Sulfur replacing bromine (S_Br) in vacancy-ordered layered perovskite Cs₃Bi₂Br₉ was studied in ML-r2SCAN+rVV10 with HSE06 band edges (remark: further charges may be stable), where its ε(+/0) − E_v equals 0.60 eV.

Within ML-r2SCAN with HSE06 band edges, bismuth replacing lead (Bi_Pb) in lead zirconium titanium oxide (Pb₃ZrTi₂O₉) (No. 25) (remark: further charges may be stable) is found to have an ε(+/0) − E_v of 2.95 eV.

Within ML-DD-RSH-CAM, magnesium replacing zinc (Mg_Zn) in zinc tin oxide (ZnSnO₃) (No. 148) (remark: further charges may be stable) is found to have an ε(+/0) − E_v of 1.23 eV.

Palladium replacing sulfur (Pd_S) in niobium sulfide (NbS₃) (No. 2) was studied in ML-r2SCAN+rVV10 with HSE06 band edges (remark: further charges may be stable), where its ε(+/0) − E_v equals 0.45 eV.

Within ML-HSE, an yttrium self-interstitial (Yᵢ) in yttrium gallium oxide (Y₃GaO₆) (No. 166) (remark: further charges may be stable) is found to have an ε(+/0) − E_v of 4.79 eV.

Within ML-HSE, nitrogen replacing oxygen (N_O) in silver scandium oxide (AgScO₂) (No. 166) (remark: further charges may be stable) is found to have an ε(+/0) − E_v of 0.40 eV.

Fluorine replacing selenium (F_Se) in ordered MgSe₀.₇₅S₀.₂₅ (No. 31) was studied in ML-HSE (remark: further charges may be stable), where its ε(+/0) − E_v equals 3.11 eV.

An arsenic-site vacancy (V_As) in silver bismuth arsenide (Ag₃BiAs₃) (No. 4) was studied in ML-DD-RSH-CAM (remark: further charges may be stable), where its ε(+/0) − E_v equals 0.42 eV.